* Zn(0001) on top of baddeleyite-structured HfO2(111): ML-r²SCAN+rVV10 (remark: this method failed a lab check) work of separation W_sep 0.60 J/m^2
* Cs2Gd2Te2S5O5 in No. 123: ML-r²SCANh (remark: without LO-TO splitting) highest Γ-point phonon frequency 871 1/cm
* Cr5Sb3Au2O15 in No. 148, chromium self-interstitial: ML-DD-RSH-CAM (remark: further charges may be stable) (-/0) acceptor level above the valence band 3.20 eV
* Lu2W2C3 in No. 14: ML-r2SCAN rigidity modulus 119 GPa
* amorphous SiO2/HfO2 with a mixed-oxide dipole layer (50% Sc, 50% Rb): ML-r2SCAN (remark: a learned potential made the glass; this method failed a lab check; the HfO2 is largely crystalline) change in threshold voltage -1.118 V
* MnIn electrode on SiO2: ML-r2SCAN (remark: a learned potential made the glass) unrelaxed work of separation 0.04 J/m^2
* Ca3Be6Tl6Zn2Te20 in P-1: ML-r²SCAN and r²SCAN+rVV10 ε∞ 9.5
* Ba8La4AlFe3O20 in No. 25: ML-r2SCAN electron band mass 11.9 mₑ
* Tl6PbBr8 in R-3: ML-r²SCAN+rVV10 electron band mass 0.86 mₑ
* crystalline Hf3MoN4 electrode on HfO2, interfacial oxygen 4.5 nm⁻²: ML-r2SCAN (remark: a learned potential made the glass) unrelaxed work of separation 5.38 J/m^2
* calcite-type BaCO3, carbon-site niobium: ML-HSE06 (remark: further charges may be stable) (0/+) donor level above the valence band 3.46 eV
* film of Ti2AlN(10-10) (P63/mmc) on CaSnF6(01-12) (R-3): ML-r²SCAN+rVV10 with HSE06 band edges (remark: this method failed a lab check) electron Schottky barrier 0.62 eV
* Ga3SiSn3Sb3O20 in P-31c: ML-r²SCANh static dielectric constant κ 11.7
* interface of Ba0.5Pb0.5TiO3 with Ba0.5Pb0.5HfO3 on a (001) Ba0.5Pb0.5HfO3 substrate: an ML model of a dielectric-dependent hybrid with spin–orbit coupling (remark: this method failed a lab check) valence band step from Ba0.5Pb0.5HfO3 to Ba0.5Pb0.5TiO3 0.28 eV
* amorphous Si88Cu12 oxide: ML-r2SCAN (remark: a learned potential made the glass) static k value 4.23
* Al2Mo3O12 in No. 230: ML-r²SCAN+U and HSE06 ε∞ 2.95